Predictions of a model fitted to DFT for possibly hypothetical materials (not simulated directly):

ML-r²SCAN+rVV10 predicts that C7H3GeN2O2S (P21/c) has an effective hole mass of 4.4 m_0.

ML-r²SCAN+rVV10 predicts that Cs2SrGeCl6 (Fm-3m) has an effective hole mass of 1.24 m_0.

ML-r²SCAN+rVV10, averaged at 300 K predicts that ordered Ba0.75Sr0.25F2 (I-42m) has an average hole effective mass of 5.6 m_0.

ML-r²SCAN+rVV10 gives ordered Cs0.5Rb0.5NH2 (Pm) an effective hole mass of 2.43 m_0.

ML-HSE06+SOC gives GeC (R3m) an effective hole mass of 0.78 m_0.

ML-r²SCAN+rVV10 predicts that MnV2Sn2O6F6 (P-1) has an effective hole mass of 10.8 m_0.

ML-r²SCAN gives Mg2BeZnH2N2 (P212121) an effective hole mass of 1.58 m_0.

ML-r²SCAN+rVV10 gives NaGaOSe (I212121) an effective hole mass of 1.13 m_0.

an ML model of a calculation of effective masses (r²SCAN on HSE06's structure, without spin-orbit coupling) predicts that RbCuTeS3 (C2/m) has an average hole effective mass of 1.54 m_0.

ML-r²SCAN+rVV10 gives C4Li10O3S (P21/c) an effective hole mass of 2.88 m_0.

ML-r²SCAN predicts that Al5Sb5As4N6O5 (Pmma) has an effective hole mass of 0.41 m_0.

ML-r²SCAN predicts that CuScGeSe3 (Cmcm) has an effective hole mass of 0.65 m_0.